Machine-learning estimates, not calculations

hafnon, HfSiO4, substitutional Ni on the Hf sublattice beside Ga substituting for O by estimated HSE06 (remark: shallow levels aren't counted) -> CBM-referenced depth of ε(+5/+4) 7 eV
wurtzite BeO, silicon on the beryllium site beside nitrogen replacing an oxygen atom by ML-HSE06 (remark: shallow levels aren't counted) -> distance of the +2/+1 level below the conduction band 9.27 eV
HfZrO4 (Pc), 1NN complex of a single Ge atom replacing Zr with the P_Zr substitutional defect, an ordered alloy by ML-HSE06 (remark: shallow levels aren't counted) -> +2/+1 transition level relative to the CBM (downward) 4.9 eV
tetragonal SrTiO3 (I4/mcm), B replacing a Sr atom paired with Ta replacing a Ti atom by estimated HSE06 (remark: shallow levels aren't counted) -> +3/+2 transition level relative to the CBM (downward) 3.06 eV
4H-SiC, Li_i defect as a nearest neighbour of N occupying one C site by ML-estimated HSE06 (remark: shallow levels aren't counted) -> E_C − ε(+2/0) 0.86 eV
cubic diamond (carbon), pair made of a substitutional arsenic impurity and interstitial vanadium by surrogate HSE06 hybrid DFT (remark: shallow levels aren't counted) -> trap depth Ec − Et (2+/+) 3.28 eV
θ-Al2O3 (C2/m), Se at a site normally held by O next to a single Hf atom replacing Al by estimated HSE06 (remark: shallow levels aren't counted) -> energy of the 0/-1 transition below the conduction band bottom 1.14 eV
m-ZrO2, nearest-neighbour configuration of an interstitial Co atom and Cl at a site normally held by O by ML-estimated HSE06 (remark: shallow levels aren't counted) -> depth of the +3/+2 level below the CBM 2.78 eV